* VTlNa2O4 (I-42m, #121), substitutional F impurity at the O site (F_O): an ML model of the study of a defect (r2SCAN, against HSE06's band edges, with one trapped carrier's self-interaction removed) (remark: further charges may be stable) defect formation energy for a midgap Fermi level, minimized over the allowed atomic chemical potentials 0.66 eV
* C23H15ClO (Pc, #7): ML-r2SCAN+rVV10 electron effective mass 5.8 m_e
* CoLiBO3 (P-6, #174): ML-r2SCAN (remark: without LO-TO splitting) highest optical phonon frequency at Γ 1313 1/cm
* SrZn2V2O8 (P2/c, #13), 300 K: ML-r2SCAN κ_lat without phonon-isotope scattering 1.10 W/(m K)
* ZrTe3/Si(111) interface: ML-r2SCAN with HSE06 band edges (remark: this method failed a lab check) n-type barrier height 0.45 eV
* amorphous SiO2/HfO2 interface modified by an oxide layer of 75 at.% In and 25 at.% Li on a cation basis: ML-r2SCAN (remark: a learned potential made the glass; this method failed a lab check; the HfO2 is largely crystalline) ΔVth -0.423 V
* RbV(SO4)2 (P-3), at 300 K: ML-r2SCAN+U κ_lat without phonon-isotope scattering 1.85 W/(m K)
* junction between AlAsSb (Sb fraction 0.5) and AlAsSb (Sb fraction 0.5625) (substrate: GaSb(110)): ML-HSE06 + spin-orbit coupling (remark: this method failed a lab check) valence band discontinuity ΔEv (positive if higher in AlAs0.5Sb0.5) -0.03 eV
* In(001)/1L-PtTe2 junction: ML-r2SCAN+rVV10 with HSE06 band edges (remark: this method failed a lab check) n-type barrier height 0.67 eV
* amorphous Se59Bi41 oxide: ML-r2SCAN+rVV10 (remark: a learned potential made the glass) dens. 6.10 g/cm^3
* Ta(110) bonded to Bi2O3(010): ML-r2SCAN+rVV10 (remark: this method failed a lab check) ideal work of separation 3.09 J m⁻²
* Al10Cu2TePt (Cm, #8), (010) face: ML-RPBE DFT (RPBE) adsorption energy for N* -1.04 eV